Output of a DFT surrogate (not calculations)

| formula | symmetry | functional | no(589 nm) |
|---|---|---|---|
| Ba4SiO6 | R-3c | ML-r2SCAN shifted to the HSE06 gap | 1.9 |
| K3Ag3SnCl8 | R-3m | ML-r2SCAN shifted to the HSE06 gap + SOC | 1.9 |
| BeCN2 | R-3m | ML-r2SCAN shifted to the HSE06 gap | 1.7 |
| ThSiPuO6 | P4_2nm | ML-r2SCAN+U shifted to the HSE06 gap | 2.0 |